Rough figures, taken from calculations and perturbed at random

SiO2 (space group P3221), C hopping via vacancies, α-quartz, on O's site, paired with a vacancy of O, charge 0, unpaired electrons: 2
functional: approximate HSE06
remark: The r2SCAN search in the smaller supercell gave a path whose top lies 0.2 eV above this path's highest saddle in that same cell
rate-limiting migration barrier (in all three dimensions): 4.55 eV

HfZrO4 (space group Pc), N_O-V_O pair, an ordered alloy
functional: approximate HSE06
remark: a level of N_O–v_O may be missing
fixed-charge binding energy for N_O(-1) + v_O(0) → N_O–v_O(-1): 0.21 eV

monoclinic ZrO2, Ga_Zr substitution paired with N replacing an O atom
functional: approximate HSE06
+4/+3 thermodynamic level (from VBM): 1.34 eV

θ-Al2O3, Si in place of one Al atom paired with a Si atom occupying an Al site
functional: approximate HSE06
transition level above valence band (+2/0): 5.51 eV

2H-MoS2, Mo vacancy directly beside a vacant Mo site
functional: approximate HSE06
remark: v_Mo–v_Mo(-1) can rearrange into a lower defect; v_Mo–v_Mo can rearrange into a lower defect; the host may rearrange around v_Mo–v_Mo(-1)
ε(-1/-2) above the valence band maximum: 0.27 eV

2H-WSe2, 1NN complex of the H interstitial with a single H interstitial
functional: approximate HSE06
binding energy at E_F = the conduction band's bottom: 2.06 eV

4H-SiC (space group P63mc), nearest-neighbour configuration of substitutional B on the C site and one Mg atom in place of a host Si atom
functional: approximate HSE06
remark: B_C–Mg_Si can rearrange into a lower defect
equilibrium binding energy at mid-gap: -0.39 eV

diamond cubic Si (space group Fd-3m), Sb_Si substitutional defect next to interstitial H
functional: approximate HSE06
+2/0 charge-state transition energy above the VBM: 0.04 eV

Cu2O (space group Pn-3m), B migration by the interstitial mechanism, cuprite, charge -1
functional: approximate r2SCAN
remark: The program warned of excitonic_instability at the lowest form or on the highest hop, so an electronic state may not be the lowest; The lowest form's or the saddle's largest moves, in the smaller cell and then in HSE06, add up to over 0.8 Å, so HSE06's value is less sure
long-range migration barrier (in all three dimensions): 2.38 eV

wurtzite AlN (space group P63mc), nearest-neighbor pair of a vacancy on the nitrogen site and an yttrium atom occupying an aluminum site
functional: approximate HSE06
binding energy of the +1 complex: 0.97 eV

BAs (space group F-43m), Cl in interstitial configuration in charge state +1, zinc-blende
functional: approximate HSE06
migration barrier (in all three dimensions): 1.7 eV

m-HfO2, nearest-neighbor pair of substitutional Sr on the Hf sublattice and substitutional Mg on the Hf sublattice
functional: approximate HSE06
remark: the host may rearrange around Mg_Hf–Sr_Hf(0); the host may rearrange around Sr_Hf(0)
stabilization energy of the pair in Mg_Hf(0) + Sr_Hf(0) → Mg_Hf–Sr_Hf(0): 1.93 eV

Ga2O3 (space group C2/m), Pt interstitial, q = +2, β-phase
functional: approximate r2SCAN
long-range migration barrier (along [0 1 0]): 1.42 eV

zinc-blende ZnSe, Se vacancy next to an extra, interstitial H atom
functional: approximate HSE06
binding energy (positive if they attract) (v_Se(0) + H_i(-1) → v_Se–H_i(-1)): 1.77 eV

GaN (space group P63mc), diffusing Zr interstitials in the +4 charge state, wurtzite
functional: approximate r2SCAN
remark: In r2SCAN a form with the displaced host atom further from the guest, or the host further rearranged, lies up to 0.2 eV below the lowest compact form
migration enthalpy (within the (0 0 1) plane): 1 eV

SiGe (space group F-43m), mobile interstitial Zr with charge +1, ordered zinc-blende, unpaired electrons: 3
functional: approximate HSE06
remark: If the spin changes on the way, to 1 unpaired electrons, the barrier in r2SCAN could be as low as 1.99 eV; If the spin changes on the way, to 1 unpaired electrons, the barrier in HSE06 could be as low as 2.05 eV
kinetic barrier to long-range diffusion (in all three dimensions): 1.97 eV

C54 TiSi2, B in interstitial configuration
functional: approximate r2SCAN
energy barrier for diffusion (excluding formation) (along [1 1 0]): 1.76 eV

zinc-blende GaAs, one Zn atom in place of a host Ga atom immediately neighbouring a vacant Ga site
functional: approximate HSE06
remark: Zn_Ga–v_Ga(0) can rearrange into a lower defect; the host may rearrange around Zn_Ga–v_Ga(0); Zn_Ga–v_Ga can rearrange into a lower defect; v_Ga can rearrange into a lower defect
binding energy (positive if they attract) (between neutral defects): 0.1 eV

AlAs (space group F-43m), Mg atom at an interstitial site [+2], zinc-blende
functional: approximate r2SCAN
long-range migration barrier (in all three dimensions): 1.27 eV

zinc-blende GaP, Zn_Ga-H_i pair
functional: approximate HSE06
binding energy of the 0 complex: 1.41 eV

In2O3, +1 state of H_i, bixbyite
functional: approximate r2SCAN
long-range migration barrier (in all three dimensions): 0.71 eV

wurtzite ZnO (space group P63mc), Cu on Zn's site next to a vacancy of Zn
functional: approximate HSE06
association energy for Cu_Zn(0) + v_Zn(-2) → Cu_Zn–v_Zn(-2): -0.28 eV

HfSiO4 (space group I41/amd), Ti at a Hf site next to a vacant Hf site
functional: approximate HSE06
remark: Ti_Hf–v_Hf(-4) may not be converged
energy of the -2/-4 transition above the valence band top: 2.39 eV

cubic diamond (C), nearest-neighbour pair of Ge on the C sublattice and the O_C substitutional defect
functional: approximate HSE06
charge-conserving binding energy for Ge_C(0) + O_C(-2) → Ge_C–O_C(-2): 3.41 eV